Approximate values from a learned model

Formula  Space group  System  Method  Remark  Result
non-crystalline 62.3Al$_{2}$O$_{3}$-24.6HfO$_{2}$-7.9Nb$_{2}$O$_{5}$-5.3Bi$_{2}$O$_{3}$ (mol%)  -  -  ML-r²SCAN with HSE06's shift  a learned potential made the glass; this method failed a lab check  predicted Tauc gap energy E$_{T}$ 4.44 eV
amorphous Hf57Y25Al18 oxide  -  -  ML-r²SCAN+rVV10  a learned potential made the glass  ΔE$_{form}$ -3.70 eV/atom
Y$_{3}$C  R$\bar{3}$m  (01$\bar{1}$5) facet  ML-PBEsol  -  WF 2.97 eV
BaAl$_{2}$Ge$_{6}$As$_{2}$  P$\bar{3}$m1  (0001) facet  ML-r2SCAN  -  WF 1.56 eV
C$_{6}$H$_{5}$NO$_{2}$S$_{3}$  P2$_{1}$/c  -  ML-r²SCAN+rVV10  -  formation energy per atom -0.11 eV/atom
TaCr$_{3}$  Immm  -  ML-r2SCAN  -  plasma frequency 4.68 eV
Ga$_{2}$SeS$_{2}$  I4$_{1}$md  -  ML-r²SCAN+rVV10  -  direction-averaged phonon thermal conductivity of the isotopically pure crystal at room temperature from the Boltzmann transport equation with r2SCAN 4.6 W/mK
Al3VFeW  P4/mmm  (110) surface  ML-r2SCAN  -  surface formation energy 1.96 J m-2
silicon carbide  P6$_{3}$mc  Al at the Si position  ML-HSE06  further charges may be stable  (-1/0) defect level above the top of the valence band 0.28 eV
Ti$_{3}$GeO$_{2}$  P6$_{3}$/mmc  (20$\bar{2}$1) facet  ML-r2SCAN  -  surface formation energy 1.26 J m-2
Co(Ru) alloy at 550 K  -  -  ML-r2SCAN  -  Gibbs free energy of grain boundary segregation -0.23 eV
RhNdSe  P213  Nd vacancy  ML-r²SCAN with HSE06 band edges  further charges may be stable; 4f levels left out  (0/+1) defect level above the top of the valence band 0.26 eV